compound	space group	functional	Debye temperature [K]
SmCu4Zn8	I4/mmm	ML-r2SCAN meta-GGA	301
Tb2CoSn4	Amm2	ML-r2SCAN meta-GGA	242
Pd₄ScO	I4₁md, no. 109	ML-r2SCAN meta-GGA	305
Ba₅Zn₂Ga₃F₂₃	P4̄m2, no. 115	ML-r2SCAN meta-GGA	320